Learned estimates of DFT results for known or invented materials.

With ML-r2SCAN+rVV10, we obtain for the Cr(110)/ML phosphorene contact a unrelaxed work of separation of 5.05 J/m².
With ML-r2SCAN+rVV10, we obtain for the Pt(111)/ML MoTe2 contact a unrelaxed work of separation of 1.41 J/m².